These calculated values have been blurred a little, so none is exact

Compound, Symmetry, Case, Method, Remark, Result
2H-WSe2, P63/mmc, Cl on Se's site next to a vacancy of W, approximate HSE06, at or just beyond a band edge in HSE06, E(+1/0) - E_VBM -0.11 eV
HfO2, Pca21, "Ta migration by the vacancy mechanism, polar orthorhombic, on Hf's site, paired with a vacancy of Hf, charge -3", approximate r²SCAN, -, migration energy (E_m) parallel to [0 0 1] 3.14 eV
diamond cubic Si, Fd-3m, Bi on Si's site next to P on Si's site, approximate HSE06, -, binding energy of the complex for Bi_{Si}^0 + P_{Si}^+1 + e⁻ -> (Bi_{Si}-P_{Si})^0 (positive = bound) 0.27 eV
ZnTe, -, "La interstitial migration, +3 charge state", approximate r²SCAN, The r2SCAN search in the smaller supercell gave a path whose top lies 0.3 eV above this path's highest saddle in that same cell, ΔE_m for 3D migration 0.18 eV
Au, -, diffusion of the Si_{Au}-V_{Au} complex, approximate r²SCAN, -, ΔE_m for 3D migration 0.37 eV
4H-SiC, -, Cl_{C}-H_{i}, approximate HSE06, -, binding energy of the complex for Cl_{C}^0 + H_{i}^-1 -> (Cl_{C}-H_{i})^-1 (positive = bound) 1.06 eV
beta-Si3N4, -, V_{Si}-O_{i}, approximate HSE06, v_Si–O_i(-2) can rearrange into a lower defect; v_Si–O_i can rearrange into a lower defect; v_Si can rearrange into a lower defect; the host may rearrange around O_i(-2), binding energy of the complex for Fermi energy at mid-gap (positive = bound) 0.39 eV
Ag, -, diffusion of the Mn_{Ag}-V_{Ag} complex, approximate r²SCAN, -, ΔE_m for 3D migration 1.25 eV